Estimates, from a fitted model

For each compound: ML-estimated formation enthalpy [eV/atom]; ML-estimated fusion temperature [K]; ML-estimated volume per atom [Å³]; ML-estimated modulus of rigidity [GPa]; ML-estimated Young's modulus [GPa]
Ni5Te3 | -0.23, 1271, 16.77, 37, 98
As0.22P0.78 | -0.04, 899, 20.1, 24, 57
CsO3 | -0.68, 573, 21.4, 6.2, 16.8
Ho3POBr4 | -2.43, 1422, 26.2, 21, 52
SrCe6H4SeO15 | -2.89, 1595, 13.30, 41, 109
Ce2LiOsO6 | -2.77, 1892, 12.31, 55, 140
KTe2Tl | -0.62, 840, 35.0, 10, 25.3
Ba6H4O14Pb3 | -1.99, 1290, 15.61, 26, 69